Surrogate-model predictions

Formula  Theory  Remark  Result
trigonal Ti3O (0001) on a trigonal MgAl2C2 (0001) substrate  surrogate r2SCAN+rVV10  this method failed a lab check: work of separation  interface separation energy 2.64 J m-2
NiAl(110) on MgF2(101) (rutile structure)  surrogate r2SCAN+rVV10  this method failed a lab check: a work of adhesion's change between two substrates  work of interfacial separation per unit area 0.52 J m-2